formula	theory	remark	formation energy per atom (E_form) [eV atom⁻¹]
amorphous S80Se20	ML-r2SCAN+rVV10	a learned potential made the glass	0.08
amorphous Cu67Ge16B15Hf2 oxide	ML-r2SCAN+rVV10	a learned potential made the glass	-1.58
amorphous Hf85Lu15 oxide	ML-r2SCAN+rVV10	a learned potential made the glass	-3.74
amorphous SiO2-HfO2 (molar ratio 93:7)	ML-r2SCAN+rVV10	a learned potential made the glass	-3.01
amorphous As39S57Se4	ML-r2SCAN+rVV10	a learned potential made the glass	-0.05
amorphous B46Ga37Te13As4	ML-r2SCAN+rVV10	a learned potential made the glass	0.06
amorphous As15Te74S11	ML-r2SCAN+rVV10	a learned potential made the glass	0.11
amorphous Ta2O5–WO3 (42.9 mol% Ta2O5, 57.1 mol% WO3)	ML-r2SCAN+rVV10	a learned potential made the glass	-2.68
amorphous O54N25Si12H9 (mass density 2.903 g cm⁻³)	ML-r2SCAN+rVV10	a learned potential made the glass	-1.02
amorphous Se56Si24Ge14Sn6	ML-r2SCAN+rVV10	a learned potential made the glass	-0.27
amorphous Zr73N27	ML-r²SCAN	a learned potential made the glass	-0.85
amorphous Si90O6B4 at 2.470 g/cm³	ML-r2SCAN+rVV10	a learned potential made the glass	0.04
amorphous Y2O3–Nb2O5–Bi2O3 (66 mol% Y2O3, 18 mol% Nb2O5, 16 mol% Bi2O3)	ML-r2SCAN+rVV10	a learned potential made the glass	-3.31
amorphous B28Ge25S25Se22	ML-r2SCAN+rVV10	a learned potential made the glass	-0.24
amorphous Ti47Lu45Zr8 oxide	ML-r2SCAN+rVV10	a learned potential made the glass	-3.58
amorphous SiO2–La2O3–Nb2O5–TiO2 (42.4 mol% SiO2, 18.5 mol% La2O3, 13.9 mol% Nb2O5, 25.2 mol% TiO2)	ML-r2SCAN+rVV10	a learned potential made the glass	-3.26